# A fitted model's guesses for known or invented materials (not first-principles results)

According to ML-r2SCAN+U, Sr₉Ca₁₇CdO₂₇ [R3m, No. 160] has a mh of 2.8 m0.
At the ML-r2SCAN+rVV10 level, C₇H₇Br [P2₁, No. 4] shows a mh of 5 m0.
At the ML-r2SCAN+U level, SrLuCo₂P₂O₉ [P1̄, No. 2] shows a mh of 15 m0.
According to ML-r2SCAN+U, MgPdF₄ [Cm, No. 8] has a mh of 7 m0.
At the ML-HSE06 with spin–orbit coupling level, AgCuTiTe₃ [Cc, No. 9] shows a mh of 0.4 m0.
According to ML-HSE06 with spin-orbit coupling where it matters, averaged at 300 K, F₂₂H₃ [P1̄, No. 2] (carriers: holes) has a ⟨mh*⟩ (HSE06) of 10 m0.
At the ML-DFT-r2SCAN level, TlNaSiF₆ [P3̄1c, No. 163] shows a mh of 1.7 m0.
According to ML-r2SCAN+U, Tl2FeNiF6 [P4/mmm] has a mh of 19 m0.